Machine-learning estimates for known or invented materials:

amorphous Al-Ba-O (cation ratio Al:Ba = 88:12) by ML-r2SCAN+rVV10 (remark: a learned potential made the glass) → formation energy -3.25 eV/atom
K0.5Na0.5Ta0.25Nb0.75O3/strontium stannate interface, coherently strained to (001)-oriented LSAT by an ML model of a dielectric-dependent hybrid with spin–orbit coupling (remark: this method failed a lab check) → VBM of the first layer relative to the second layer 0.60 eV
barium zincate (01-12) [P3_121] on a tin dioxide (100) [P4_2/mnm] substrate by ML-r2SCAN+rVV10 (remark: this method failed a lab check) → ideal work of separation 1.75 J m-2
Be1 Mn1 O6 Sn2 (#12) by ML-r2SCAN+U → effective hole mass 7.1 mₑ
Ca4 Fe1 Ga3 O24 Sn4 V4 (#215) by ML-HSE06 → predicted bandgap energy 1.58 eV
H16 I8 Na7 Tl1 (#9) by ML-r2SCAN → average electron effective mass 1.40 mₑ
C1 Ge23 O48 (#5) by ML-HSE06 → predicted bandgap energy 4.89 eV
Fe(CS3)F (P21/c), at 300 K by ML-r2SCAN+U → isotopically pure lattice thermal conductivity 2.75 W/m-K